Values estimated by a neural network for real and hypothetical materials (not simulated directly)

Task: estimate the ML-r2SCAN+U result for CeVO4 (I41/amd).
Answer: stiffness matrix element C<sub>33</sub> 286 GPa

Q: What does ML-r2SCAN give for LaMg<sub>3</sub>Al<sub>2</sub> (C2/m)?
A: The stiffness matrix element C<sub>33</sub> is 94 GPa.

Q: What does ML-r2SCAN give for Ba<sub>2</sub>SrAl<sub>2</sub>N<sub>4</sub> (Pnn2)?
A: The stiffness matrix element C<sub>33</sub> is 134 GPa.

Q: What does ML-r2SCAN+rVV10 give for Rb<sub>6</sub>TaNbS<sub>8</sub> (R3m)?
A: The stiffness matrix element C<sub>33</sub> is 35 GPa.

Task: estimate the ML-r2SCAN result for Y<sub>5</sub>ZnAg<sub>4</sub> (P4/mmm).
Answer: stiffness matrix element C<sub>33</sub> 105 GPa

Q: What does ML-r2SCAN give for Ca3La2Cu9IrC2 (P-4m2)?
A: The stiffness matrix element C<sub>33</sub> is 135 GPa.

Q: What does ML-r2SCAN give for ScAl<sub>10</sub>FeNi<sub>2</sub> (Cmcm)?
A: The stiffness matrix element C<sub>33</sub> is 209 GPa.

Task: estimate the ML-r2SCAN result for Y<sub>2</sub>Ni<sub>4</sub>AlGe<sub>3</sub> (P-4m2).
Answer: stiffness matrix element C<sub>33</sub> 191 GPa

Task: estimate the ML-r2SCAN result for SrMg<sub>4</sub>Sc<sub>2</sub>Sn<sub>2</sub> (Pmmm).
Answer: stiffness matrix element C<sub>33</sub> 82 GPa

Q: What does ML-r2SCAN give for Ca<sub>4</sub>Be<sub>4</sub>Zn<sub>7</sub>Sn<sub>2</sub>Ru (P4mm)?
A: The stiffness matrix element C<sub>33</sub> is 102 GPa.

Task: estimate the ML-r2SCAN result for Mg<sub>3</sub>Zr<sub>4</sub>ZnRu<sub>3</sub> (P2/m).
Answer: stiffness matrix element C<sub>33</sub> 136 GPa

Q: What does ML-r2SCAN give for LaScAg<sub>2</sub> (P4/mmm)?
A: The stiffness matrix element C<sub>33</sub> is 97 GPa.

Task: estimate the ML-r2SCAN+rVV10 result for CdSb<sub>2</sub>Se<sub>4</sub> (C2/m).
Answer: stiffness matrix element C<sub>33</sub> 35 GPa

Q: What does ML-r2SCAN+rVV10 and r2SCAN give for HgZn<sub>2</sub>Te<sub>2</sub>Se (Cmc2<sub>1</sub>)?
A: The stiffness matrix element C<sub>33</sub> is 91 GPa.

Task: estimate the ML-r2SCAN+U result for MgInF<sub>6</sub> (P-1).
Answer: stiffness matrix element C<sub>33</sub> 75 GPa

Q: What does ML-r2SCAN give for InRu (Cmmm)?
A: The stiffness matrix element C<sub>33</sub> is 241 GPa.

Q: What does ML-r2SCAN give for MnNiGe (P-3m1)?
A: The stiffness matrix element C<sub>33</sub> is 204 GPa.

Q: What does ML-r2SCAN give for Nb<sub>2</sub>AuAl<sub>3</sub> (R3m)?
A: The stiffness matrix element C<sub>33</sub> is 321 GPa.

Q: What does ML-r2SCAN give for V<sub>2</sub>SnIrPd<sub>4</sub>Au<sub>2</sub> (Pmmm)?
A: The stiffness matrix element C<sub>33</sub> is 229 GPa.

Q: What does ML-r2SCAN give for Ir<sub>8</sub>ZnAl<sub>2</sub> (P-1)?
A: The stiffness matrix element C<sub>33</sub> is 455 GPa.

Q: What does ML-r2SCAN give for In<sub>3</sub>Cu<sub>3</sub>AgCl<sub>13</sub> (Pna2<sub>1</sub>)?
A: The stiffness matrix element C<sub>33</sub> is 34 GPa.

Task: estimate the ML-r2SCAN result for Gd<sub>4</sub>Al<sub>5</sub> (C2/m).
Answer: stiffness matrix element C<sub>33</sub> 117 GPa

Task: estimate the ML-r2SCAN+rVV10 and r2SCAN result for Ge4SnS6 (Cc).
Answer: stiffness matrix element C<sub>33</sub> 31 GPa

Q: What does ML-r2SCAN give for SmCoGa<sub>4</sub> (Cmcm)?
A: The stiffness matrix element C<sub>33</sub> is 153 GPa.